# Neural-network predictions (not first-principles results)

Within ML-RPBE, U3Nb2Re5Sb12O18(01-18) surface (R-3m) is found to have a RPBE adsorption energy of O of -0.34 eV. Within ML-r2SCAN+rVV10, non-crystalline Hf–Ga–In–Ge–O (14.2 at.% Hf, 10.2 at.% Ga, 7.6 at.% In, 4.4 at.% Ge and 63.7 at.% O) (remark: a learned potential made the glass) is found to have a Young's modulus E of 119 GPa. Within ML-DFT (r2SCAN), MgSi2Se5(100) surface (P21) is found to have a valence band maximum below the vacuum level of 6.13 eV. Within ML-r2SCAN+rVV10, C13H14Br2 (P-1) is found to have a predicted E_gap of 3.52 eV. Within ML-DFT (r2SCAN), RbNi4F12 (R-3) is found to have a predicted E_gap of 0.03 eV. Sc4CoZn(211) surface (F-43m) was studied in ML-DFT (r2SCAN), where its work function φ equals 3.31 eV. Within ML-DFT (r2SCAN), NaMn2NS(110) surface (P4mm) is found to have an E_ads(H) from r2SCAN of -0.11 eV. InGa2As3 (Cc) was studied in ML-DFT (r2SCAN), where its formation enthalpy equals -0.41 eV/atom. PtTe/monolayer PdSe2 was studied in ML-r2SCAN+rVV10 with HSE06 band edges (remark: this method failed a lab check), where its n-type barrier height equals 1.10 eV. Within ML-DFT (r2SCAN), an isolated Pt solute atom in beta-W is found to have a heat of solution ΔH_sol from the pure element of -0.06 eV. Within ML-HSE06 + spin-orbit coupling, the Ge/Ga0.6875In0.3125As heterojunction on a (001) GaAs substrate (remark: this method failed a lab check) is found to have a valence band offset ΔEv (positive if lower in In0.3125Ga0.6875As) of 0.42 eV. InSc3P4 (P-43m) was studied in ML-GW (G₀W₀@r2SCAN), where its predicted E_gap equals 2.29 eV. a-TiCaZrNi (atomic ratio Ti:Ca:Zr:Ni = 42:27:24:7) was studied in ML-DFT (r2SCAN) (remark: a learned potential made the glass), where its formation energy equals 0.22 eV/atom. Within ML-hybrid DFT (HSE06), CsNaTl2Sb2O5 (Cm) is found to have a predicted E_gap of 2.77 eV. non-crystalline Si–Al–Sc–La–O–N (14.2 at.% Si, 11.6 at.% Al, 9.6 at.% Sc, 3.1 at.% La, 54.7 at.% O and 6.8 at.% N) was studied in ML-hybrid DFT (HSE06) (remark: a learned potential made the glass), where its predicted E_gap (incl. tail states) equals 4.71 eV. non-crystalline GaSiSeS (atomic ratio Ga:Si:Se:S = 9:14:55:22) was studied in ML-r2SCAN+D3 (remark: a learned potential made the glass), where its formation energy equals -0.29 eV/atom. CeYScGa3Co4 (P1) was studied in ML-DFT (r2SCAN), where its intraband plasma frequency equals 1.71 eV. The (010) surface of Ba2Bi2O2Se3 (C2/m) (from the bulk band edges) was studied in ML-hybrid DFT (HSE06), where its valence band maximum below the vacuum level equals 5.03 eV. Within ML-r2SCAN with hybrid band edges, amorphous Dy0.6Ga0.4O1.5 on monolayer MoS2 (remark: a learned potential made the glass; this method failed a lab check; 4f levels left out) is found to have a conduction band offset (barrier for electrons) of 2.48 eV. Re(10-10)/monolayer GeS was studied in ML-r2SCAN+rVV10 with HSE06 band edges (remark: this method failed a lab check), where its n-type barrier height equals 0.81 eV. Within ML-r2SCAN+rVV10 with HSE06 band edges, Ge on V's site in V2O5 (Pmmn) (in the growth that favours it most) (remark: further charges may be stable) is found to have a ΔHf (EF = E_VBM + Eg/2) of 2.32 eV. MgGaAlF6 (P312) was studied in ML-DFT (r2SCAN), where its ε_inf equals 2.26. Antisite Sr on the Te sublattice in MgSr7Te8 (F-43m) was studied in ML-r2SCAN+rVV10 with HSE06 band edges (remark: further charges may be stable), where its acceptor level (0/-) above Ev equals 2.77 eV. Within ML-r2SCAN+rVV10, monolayer MoSe2 on Tl(10-10) is found to have a Wad (unrelaxed) of 0.43 J/m2.